{"formula": "BeGaSbSe", "sg": "R3m, rhombohedral", "case": "300 K", "xc": "ML-r2SCAN+rVV10", "lattice contribution to the thermal diffusivity [mm²/s]": 16.9}
{"formula": "Mg₃ZrLu₄", "sg": "P4/mmm, tetragonal", "xc": "ML-r2SCAN", "R at λ = 633 nm [%]": 60.8}
{"formula": "La₈Y₁₆Ni₃Pd₆", "sg": "Amm2, orthorhombic", "xc": "ML-r2SCAN", "D_calc [g cm⁻³]": 6.04}
{"formula": "Zr₂SiSbOsRu", "sg": "P4mm, tetragonal", "xc": "ML-r2SCAN", "largest frequency gap in the phonon band structure [cm-1]": 43}